Estimated by a model fitted to DFT

Q: What does estimated HSE06 give for Ge substituting for Si and a single Ti atom replacing Hf side by side in hafnon, HfSiO4 (remark: shallow levels aren't counted)?
A: The -1/-3 thermodynamic level (from VBM) is 6.1 eV.